Estimates, from a fitted model

ML-estimated lattice constant a [Å]:
CoBiTe3 (space group P4mm) is 5.047
CsMg2P2 (space group P-3m1) is 4.298
intermetallic PrCo₄Sn₆ (space group I4̄2m) is 7.19
Tm₃CP (space group Pm3̄m) is 4.554
potassium barium antimonide (KBaSb) (space group P6̄2m) is 9.01
BaRu2Ga2 (space group I4/mmm) is 4.523
intermetallic SrMg₀.₄₆Ga₁.₅₄ (space group P4/nmm) is 4.767
Co0.88Fe0.12Sb2O4F0.49 (space group P42/mbc) is 8.98